Formula & Symmetry & Case & Functional & Remark & Result \\
\hline
amorphous Hf78Te13Ta9 oxide & - & - & ML-r²SCAN with HSE06's shift & a learned potential made the glass; this method failed a lab check & estimated optical gap E$_{opt}$ from Tauc extrapolation 4.48 eV \\
GdZnPO & P4/nmm, tetragonal & phosphorus-on-oxygen antisite defect, defect formation energy minimized over growth conditions & ML-r²SCAN with HSE06 band edges & further charges may be stable & defect formation energy at mid-gap 4.09 eV \\